Properties predicted by machine learning for real and hypothetical materials (not first-principles results):

With ML-r2SCAN, we obtain for MnFe₁₂Sn₃BAs₈C₃ (P1, #1) a bulk modulus B_0 of 90 GPa.
Calculations on Er₆V₈Ag₁₆Sb₈Pt (Fm3̄m, #225) with ML-r2SCAN yield a bulk modulus B_0 of 92 GPa.
Calculations on Sc₃Al₄Ge₂ (C2/m, #12) with ML-r2SCAN yield a bulk modulus B_0 of 87 GPa.
Calculations on KSc₃O₅Cl₄H (P1̄, #2) with ML-r2SCAN+rVV10 yield a bulk modulus B_0 of 34.2 GPa.
Calculations on Hf2PdGe (P21/m) with ML-r2SCAN yield a bulk modulus B_0 of 152 GPa.
Calculations on TbB₂ (P6/mmm, #191) with ML-r2SCAN yield a bulk modulus B_0 of 165 GPa.
Calculations on Li8Mg4Hg3ZnP8 (P-4) with ML-r2SCAN yield a bulk modulus B_0 of 58 GPa.
Calculations on C₁₅H₁₆O₂ (P2₁, #4) with ML-r2SCAN+rVV10 yield a bulk modulus B_0 of 11.5 GPa.
Calculations on Bi₂Ga₂Cr₂O₉ (Pbam, #55) with ML-r2SCAN+U yield a bulk modulus B_0 of 110 GPa.
With ML-r2SCAN+rVV10, we obtain for PrCu₃B₂ (P6/mmm, #191) a bulk modulus B_0 of 146 GPa.
With ML-r2SCAN, we obtain for LaBiCu2O2Se2 (P4mm) a bulk modulus B_0 of 82 GPa.
With ML-r2SCAN, we obtain for LaAl8Ga2Ge14Ir7 (P1) a bulk modulus B_0 of 129 GPa.
With ML-r2SCAN, we obtain for Te5Pt10Rh3 (P1) a bulk modulus B_0 of 135 GPa.
With ML-r2SCAN+U, we obtain for BaCaAlF₇ (P2₁/c, #14) a bulk modulus B_0 of 64 GPa.
With ML-r2SCAN, we obtain for Ac₂Ni₆Ge₆Mo₆C (R3̄m, #166) a bulk modulus B_0 of 161 GPa.
Calculations on Na₂LiAl₃F₁₂ (R3̄m, #166) with ML-r2SCAN yield a bulk modulus B_0 of 59 GPa.